Estimates, from a fitted model

For each compound: ML-estimated fundamental band gap [electron volts]; ML-estimated static dielectric constant; ML-estimated formation enthalpy [eV/atom]; ML-estimated melting point T_m [K]; ML-estimated Young's modulus E [gigapascals]
GaMoP2HO12 | 3.24 6.3 -2.00 779 52
In1.14Sb0.86Te0.06 | 0.26 35.4 -0.14 708 55
CsBi(CrO4)2 | 1.92 16.5 -1.72 1036 39.0
Ge0.4Ir0.6O2 | 1.23 13.9 -1.22 1559 264
BiSeBr0.95I0.05 | 1.49 40.9 -0.51 787 28.9
Ba5Y0.94Cr0.06O6 [C2/m] | 2.76 28.9 -2.98 1946 100
Sr0.3Ca0.3Cu0.04MoPb0.36O4 [I4_1/a] | 3.04 14.4 -2.27 1471 82
KPb2I5 | 2.43 19.9 -0.85 706 18.5